These calculated values have been blurred a little, so none is exact

Within approximate DFT-HSE06, Na on Ca's site next to Na on Ca's site in CaF2 (space group Fm-3m) is found to have a pair binding energy (energy released on pairing) for (Na_Ca–Na_Ca)^0 formed from Na_Ca^0 + Na_Ca^0 of 0.55 eV.